Estimates for ideal, clean interfaces

{"formula": "Fm-3m Rh (100)/Fm-3m Ir (111) stack", "xc": "surrogate r2SCAN+rVV10", "ideal work of separation (W_sep) [J/m^2]": 5.25}
{"formula": "P21/m MoTe2 (001)/R3m KNO3 (11-20) stack", "xc": "surrogate r2SCAN+rVV10", "remark": "this method failed a lab check: work of separation", "ideal work of separation (W_sep) [J/m^2]": 0.21}
{"formula": "R-3m PtCoO2 (11-20)/Fm-3m Yb (111) stack", "xc": "surrogate r2SCAN+rVV10", "ideal work of separation (W_sep) [J/m^2]": 3.21}
{"formula": "P42/mnm CrO2 (100)/Im-3m W (110) stack", "xc": "surrogate r2SCAN+rVV10", "ideal work of separation (W_sep) [J/m^2]": 2.76}
{"formula": "R-3m LiCoO2 (10-14)/Pmc21 ScAlN2 (100) [wurtzite (11-20)] stack", "xc": "surrogate r2SCAN+rVV10", "ideal work of separation (W_sep) [J/m^2]": 1.57}
{"formula": "I41md NbAs (001)/Pm-3m PrCd (100) stack", "xc": "surrogate r2SCAN+rVV10", "ideal work of separation (W_sep) [J/m^2]": 3.09}
{"formula": "C2/m AlNbO4 (110)/Fm-3m Li2Se (111) stack", "xc": "surrogate r2SCAN+rVV10", "ideal work of separation (W_sep) [J/m^2]": 0.81}
{"formula": "P-6m2 WN (0001)/Fm-3m ZrO2 (111) stack", "xc": "surrogate r2SCAN+rVV10", "remark": "this method failed a lab check: work of separation", "ideal work of separation (W_sep) [J/m^2]": 2.48}